Surrogate-model predictions

Formula	Theory	Work of separation [J/m²]
I4/mmm Y2BiO2(001) on Pm-3m FeRh(100)	ML-estimated r2SCAN+rVV10	2.75